Estimates, from a fitted model

Exercise 4. Use the fact that the ML-estimated thermal conductivity k of Bi1.6Er0.4O3 is 3.25 W/(m K).
Exercise 4. Use the fact that the ML-estimated volume per atom of Os3Si9Se2O9 is 15.20 Å³ per atom.
Exercise 4. Use the fact that the ML-estimated ΔH_f of SrSc4 [I4/mmm] is 0.03 eV/at..
Exercise 4. Use the fact that the ML-estimated band-gap energy of Nd0.48Gd0.52AlO3 is 7.04 eV.
Exercise 4. Use the fact that the ML-estimated ΔH_f of YGd3O4F4 is -4.17 eV/at..
Exercise 4. Use the fact that the ML-estimated ΔH_f of TmO3Rh [Pnma] is -2.51 eV/at..
Exercise 4. Use the fact that the ML-estimated ΔH_f of Ce3Pt4 [R-3] is -1.19 eV/at..
Exercise 4. Use the fact that the ML-estimated highest zone-center phonon frequency of KGe2As2 is 282 wavenumbers.
Exercise 4. Use the fact that the ML-estimated static relative permittivity of EuTiTaS6 (space group Pnma) is 30.4.
Exercise 4. Use the fact that the ML-estimated bulk modulus of HfAlF7 (space group P21) is 77 gigapascals.
Exercise 4. Use the fact that the ML-estimated lattice constant of LiBaCrF6 (P-31c) is 4.95 Å.
Exercise 4. Use the fact that the ML-estimated band-gap energy of Na2EuB2Te5 is 1.60 eV.